Estimates, from a fitted model

For each compound: ML-estimated Debye temperature [K]; ML-estimated volume per atom [Å³/atom]; ML-estimated melting temperature [kelvins]; ML-estimated formation enthalpy [eV/atom]
Mn₂Ge₂Os₃, 306 13.80 1699 -0.10
BaYbGa, 150 34.6 1002 -0.44
SrCu3Ru4O12, 495 10.39 1524 -1.29
Sc₂WC₃ [Pbam], 576 11.68 2584 -0.59
MnPt₂ [Pnnm], 293 14.80 1923 -0.43
Te₆Pd₉Au₃Xe₂, 156 21.1 1060 -0.26
GdZnTe₄ [Pbam], 188 29.7 1225 -0.86
Ta₀.₁₇Mo₀.₈₃B₂, 732 8.68 2555 -0.44
BaAl₂Se₄, 226 28.5 1494 -1.56
Sr₂Mn₂CuP₂O₂, 314 16.20 1578 -1.62
LuB₂Ba, 255 21.6 1735 -0.34
As₄CsEuMn₄ [P4/mmm], 216 24.0 1459 -0.68
CeHoSb, 205 29.9 2057 -1.00
TiP₂Sn, 356 18.74 1239 -0.63
NdBaNiO₄, 353 13.75 1778 -2.67
Cr₁.₉₃Fe₀.₀₇GeC, 484 11.32 1609 -0.14
Cd₀.₂₃Zn₀.₇₇Te, 206 29.2 1365 -0.56
Pt₀.₁₅Rh₀.₈₅, 423 13.97 2084 -0.01
Gd₃InSi₇, 336 19.06 1544 -0.53
Nb1.9Ta0.1Ru, 379 16.35 2158 -0.24
HfBiNi, 229 19.28 1570 -0.41
Gd3Al4Ni7 [C2/m], 316 15.91 1487 -0.54
MoRu₂ [P6₃/mmc], 442 14.23 2199 -0.04
MgErSb [F-43m], 262 25.3 1730 -0.76
PrP₂Ir₂, 302 16.88 2020 -1.06
W₀.₇Re₀.₃ [Im-3m], 366 15.40 3239 0.00
SeF₄, 184 15.68 250 -1.68
Yb2Te3, 167 31.7 1602 -1.46
Pb2FeReO6, 285 12.94 1319 -1.51
TbNbIn, 248 23.4 1720 -0.35
ZrGaPd₂, 199 16.24 1574 -0.78
LaAs2O, 285 20.8 1624 -1.90